Machine-learning estimates for real and hypothetical materials:

## NaMnV2P3PbO12 (P2/m)
ML-r²SCAN+U results
average electron effective mass: 1.26 mₑ

## amorphous SiO2/HfO2 with an oxide layer of Tl
ML-DFT-r2SCAN results
remark: a learned potential made the glass; this method failed a lab check; the HfO2 is largely crystalline
Vth change: -1.157 V